Rh (space group Fd-3m), dilute Ge solute by ML-DFT-r2SCAN → enthalpy of solution from the pure element -0.83 eV
Li (space group P63/mmc), dilute W solute by ML-DFT-r2SCAN → enthalpy of solution from the pure element 2.19 eV